Learned estimates of DFT results for known or invented materials (not first-principles results)

formula & space group & theory & room-temperature resistivity [μΩ-cm] \\
\hline
Ca2Cu4Zn3Ga & P-4m2 & ML-PBEsol with spin–orbit coupling & 16.9 \\
BaY4Zr3Ga9Sn & P1 & ML-PBEsol with spin–orbit coupling & 87 \\
Y$_{12}$HoScTe$_5$S$_2$ & R-3m & ML-DFT (r2SCAN) & 109 \\
intermetallic Zn$_6$IrW & Pm-3m & ML-DFT (r2SCAN) & 22.1 \\
Nd8Co7Si16Rh & P1 & ML-DFT (r2SCAN) & 91 \\
intermetallic Mg$_2$Ag$_3$Pd$_{10}$ & P1 & ML-PBEsol with spin–orbit coupling & 15.4 \\
Zr3LaGa & Pm-3m & ML-DFT (r2SCAN) & 63 \\
Ni4Al3Si & P-3m1 & ML-DFT (r2SCAN) & 6.8 \\
Cs2CdZnBi2 & Ibam & ML-DFT (r2SCAN) & 105 \\
yttrium lead phosphide (Y$_2$PbP) & P6$_3$/mmc & ML-DFT (r2SCAN) & 31.3 \\
magnesium potassium oxide (Mg$_3$K$_4$O) & R-3m & ML-DFT-PBEsol & 15.9 \\
intermetallic YRh & Pnma & ML-DFT (r2SCAN) & 32.0 \\
titanium tungsten carbide (TiW$_3$C$_4$) & P4mm & ML-DFT-PBEsol & 16.8 \\
manganese selenide (Mn$_2$Se) & Pnnm & ML-DFT-PBEsol & 107 \\
niobium indium carbide (Nb$_5$In$_4$C$_3$) & R-3m & ML-DFT-PBEsol & 22.0 \\
intermetallic Au$_{10}$Al$_2$Bi & Fmmm & ML-DFT (r2SCAN) & 24.9 \\
intermetallic PdPt$_3$ & Pm-3m & ML-DFT-PBEsol & 10.8 \\
Sr14Ni37H27 & I4/mmm & ML-DFT (r2SCAN) & 39.1 \\
TiIn8 & I4/mmm & ML-PBEsol with spin–orbit coupling & 45.2 \\
CuAlSn2 & Immm & ML-DFT (r2SCAN) & 11.2 \\
scandium hafnium antimonide (ScHf$_2$Sb) & I-4 & ML-DFT (r2SCAN) & 142 \\
scandium manganese boride (ScMn$_2$B$_6$) & Immm & ML-DFT-PBEsol & 36.5 \\
intermetallic ScMn$_4$Al$_6$Cu & Pnma & ML-DFT (r2SCAN) & 55 \\
intermetallic TiIrCuAl & F-43m & ML-DFT (r2SCAN) & 65 \\